Rough figures, taken from calculations and perturbed at random

formula	symmetry	system	theory	+1/0 thermodynamic level below the CBM [eV]
HfZrO4	Pc	substitutional Sc on the Hf site next to W substituting for Hf, an ordered alloy	approximate HSE06	2.4